SrHfTeO6 [P-31c], (2-1-12)-oriented surface, from the bulk band edges; ML-r²SCAN; ionization potential 7.3 eV
Cu2CoAlO4 [P-3m1]; ML-r²SCAN; static dielectric constant 10
Ag(001) on BaO(001) (rock salt structure); ML-r2SCAN+rVV10 with HSE06 band edges; electron barrier 1.8 eV
Hg3BeS4 [Pmn21], temperature: 300; ML-r²SCAN; mean lattice thermal conductivity with one isotope of each element at 300 K by the Boltzmann equation in r2SCAN 0.6 W/(m K)
orthorhombic magnesium germanium nitride (100) with a tetragonal TiAlN2(001) [rock salt (100)] overlayer; ML-r2SCAN+rVV10 (remark: this method failed a lab check); work of separation 3.0 J/m²
cubic antiperovskite potassium auride oxide (110) grown on cubic silicon(111), coincidence cell 3; ML-r2SCAN+rVV10 with HSE06 band edges; valence offset (film less substrate) -0.2 eV
Ba4AsS3 [Pm-3m]; ML-HSE06; predicted band gap 0.0 eV
Sr4VSn2RhSe11 [C2/c]; ML-r2SCAN+rVV10; predicted band gap 0.6 eV
P10H14Cl4CoN4 [C2/c], paired Cl-on-N and N-on-Cl antisites, charge: 0; ML-r2SCAN+rVV10; energy to exchange two nearby atoms 3.1 eV
Ca3Au6GaB2 [R-3m], gold vacancy hopping, path: the easiest; ML-r2SCAN on a learned potential's paths; migration barrier 0.8 eV
FePd3Ti [C2/c]; ML-r²SCAN; formation energy -0.4 eV/atom
MnIn2Br4 [Fddd]; ML-r2SCAN+U+rVV10; electron effective mass 0.7 m_e
Ag2ZnIn2S5 [Cm], antimony substituting for sulfur (SbS); an ML model of the study of a defect (r2SCAN, against HSE06's band edges) (remark: further charges may be stable); defect's formation energy in mid-gap, under the growth that favours it 1.3 eV
cubic indium phosphide (110) with a fluorite-type nickel disilicide (110) overlayer; ML-r2SCAN+rVV10 (remark: this method failed a lab check); work of separation 1.3 J/m²
cadmium(0001) bonded to lanthanum indate (001); ML-r2SCAN+rVV10 (remark: this method failed a lab check); work of separation 0.8 J/m²
Cs7HI3Br3 [P63mc]; ML-HSE06; predicted band gap 4.2 eV
CrMoSiO6 [P42nm]; ML-r2SCAN+U+rVV10 and HSE06; static dielectric constant 18
BL HTeCl; ML-r2SCAN+rVV10 (remark: this method failed a lab check); work of separation 0.30 J/m²
titanium containing dissolved rhenium at 400 kelvin; ML-r²SCAN; free energy of segregation to grain boundaries -0.4 eV
AsBi2O5 [Pnma], Bi and As on each other's sites, charge: 0; ML-r2SCAN+U; energy to exchange two nearby atoms 1.2 eV
Hg0.3125Mg0.6875S0.75Se0.1875Te0.0625/GaAs on GaAs(001); ML-HSE06 + spin-orbit coupling (remark: this method failed a lab check); electron barrier from the first layer into the second 0.4 eV
amorphous Zr42B58; ML-r²SCAN (remark: a learned potential made the glass; the modulus is about 15% above a fully relaxed glass's); Young's modulus 203 GPa
Fe2BAs3O12 [P63/m]; ML-r2SCAN+U and HSE06; static dielectric constant 8
Au3GaSe4 [P-1]; ML-HSE06; predicted band gap 0.4 eV
yttrium niobate [C2/c], oxygen vacancy (VO); ML-HSE06 (remark: further charges may be stable); transition level above valence band (0/-1) 4.7 eV
GeSe2 [I-42d], (103) surface, from the bulk band edges; ML-r²SCAN; ionization potential 6.1 eV
amorphous Si42Ga32Zn20Sn6 oxide; ML-r2SCAN+rVV10 (remark: a learned potential made the glass); Young's modulus 80 GPa
tetragonal CuBSe2(110) grown on α-Mg3Sb2(10-11); ML-r2SCAN+rVV10 with HSE06 band edges; valence offset (film less substrate) -1.1 eV
Ag2CuAl [Fm-3m], (100)-oriented surface; ML-PBEsol; surface energy 1.4 J/m2
Sr2BN2At [Pnma], neutral boron vacancy (VB), B-rich; ML-r²SCAN; formation energy 5.1 eV
amorphous Ta63Hf20Fe17 oxide; ML-r2SCAN+rVV10 (remark: a learned potential made the glass); density 7.7 g/cm³
interface of Ba0.5Sr0.5TiO3 with lead hafnate, (001) orientation, at the in-plane lattice constant of PbHfO3; an ML model of a dielectric-dependent hybrid + spin-orbit coupling (remark: this method failed a lab check); electron barrier from the first layer into the second 0.8 eV